Estimates, from a fitted model

ML-estimated Debye temperature [kelvin]
Co$_{2}$EuBr$_{7}$: 130
Ni$_{2}$LaAsGe: 330
Zr$_{0.85}$Y$_{0.15}$: 270
PrOZn$_{2}$ [Fm-3m]: 310
Cr$_{3}$V$_{2}$Si: 590
InGeMo [Cmcm]: 340
Cr$_{17}$Si$_{31}$ [P-4n2]: 800
Cu$_{3}$CaP: 320
BiAgSm: 190
EuSb3Rh: 210
Pb0.12Sn0.88: 180
SnEuGe: 210
CeGe1.95Si0.05Cu2: 310
In3TiS6 [P6322]: 280
Pd$_{0.8}$Ru$_{0.2}$: 320
Bi$_{2}$Cu$_{2}$YbSe$_{2}$O$_{4}$: 230
BaZn$_{0.3}$Al$_{0.7}$Ge: 270
BaN$_{10}$ [Im-3]: 240
Ga$_{2}$AuLa: 250
NbPbS2: 190
W$_{5}$Ge$_{0.9}$Si$_{0.1}$B$_{2}$: 400
IrHfGe: 290
Te$_{3.93}$Ir$_{2}$CuS$_{0.07}$: 160
Nd$_{0.37}$La$_{0.63}$CoO$_{2.992}$: 450
Mn$_{2}$Sc$_{3}$O$_{2}$N$_{3}$: 580
Fe$_{0.63}$Cu$_{0.08}$Ni$_{0.24}$Co$_{0.05}$: 380
YPd2: 270
Tl$_{3}$Sc$_{5}$ [P6$_{3}$/mcm]: 240
Rb$_{2}$YSi: 160
Cd2Sn: 180
Nb20.4Ru5.67Co0.03Ge3.9: 410
FeCePSe: 290